Machine-learning estimates, not calculations

{"compound": "Mo₅Ge₃(101) grown on TiSb₂(110)", "method": "ML-estimated r2SCAN+rVV10", "work of separation [J/m²]": 2.6}